Estimates, from a fitted model

Table. ML-estimated C12 [gigapascals].
SiO1.94S0.06, 9.0
C0.8836Ni0.0564Zr, 104
Br6 Rb2 Se1, 11.9
Ta0.985S1.7O0.3, 62
Ga3 I11 In2 Te2, 7.5
Zn2Si0.8In0.2, 58
Mg0.7Zn0.3, 31.5
Ti0.95Nb0.05C0.91, 115
C3 Mo5 [I4/mcm, No. 140], 204
Ni7 Pr3, 86
B1 Dy1 Pt1, 103
LuRh2B2C, 184
Ti0.81Ru1.19, 163
Fe0.91Mn0.09, 108
MnAlZn2, 72